Surrogate-model predictions for real and hypothetical materials:

With ML-r2SCAN with HSE06 band edges, we obtain for β-Ga2O3 (001) covered by LaRu2 (remark: this method failed a lab check) a barrier height Φ_Bn of 0.01 eV.
With ML-r2SCAN with HSE06 band edges, we obtain for In2AsP (001) covered by VIr (remark: this method failed a lab check) a barrier height Φ_Bn of 0.00 eV.
With ML-r2SCAN with HSE06 band edges, we obtain for Sc2Sb on GaN(10-10) (remark: this method failed a lab check) a barrier height Φ_Bn of 0.61 eV.
With ML-r2SCAN with HSE06 band edges, we obtain for ZnSe (001) covered by VZn3 (remark: this method failed a lab check) a barrier height Φ_Bn of 1.15 eV.